Output of a DFT surrogate

According to ML-r2SCAN+rVV10, AlSb(110) covered by ScAl3(110) (remark: this method failed a lab check) has a W_sep of 1.49 J/m2.